Learned estimates of DFT results for materials that may not exist (not simulated directly)

Crystal, Space group, System, Method, E_ads(H) from r2SCAN [eV]
ScFe₂Ga₃, Cmmm, (131) slab, ML-r²SCAN, -0.6